Output of a DFT surrogate for possibly hypothetical materials:

formula; space group; functional; E_form [eV/atom]
ordered Sr₀.₅Ca₁.₅Ni; #12; ML-r²SCAN; -0.02
Sc6C2SeS3; C2/m; ML-r²SCAN; -1.70
B₂CrHfNi₄Rh₅; #38; ML-r²SCAN; -0.35
Ba₃Hf₂S₇; #65; ML-r²SCAN+rVV10; -2.18